Neural-network predictions for possibly hypothetical materials (not calculations)

When Mg₁₀Ge₃O₁₄F₄ [Pnnm] is calculated with ML-HSE, the optical dielectric constant is 2.69.

We ran ML-HSE on AgTcO4 [I41/amd] and found that its optical dielectric constant is 4.06.